Estimates for ideal, clean interfaces

{"compound": "P4/mmm TiAlN2(001) [rock salt (100)] on R-3m B13C2(0001)", "method": "ML-predicted r²SCAN+rVV10", "ideal work of separation (W_sep) [J/m^2]": 2.88}
{"compound": "P2_1/m ZrTe3(10-1) on Pm-3m TiTc(110)", "method": "ML-predicted r²SCAN+rVV10", "ideal work of separation (W_sep) [J/m^2]": 2.54}